an ML model of a learned potential predicts that amorphous 48.3MgO–36.8SiO2–14.9Al2O3 (mol%) has a mass density of 2.69 g/cm3.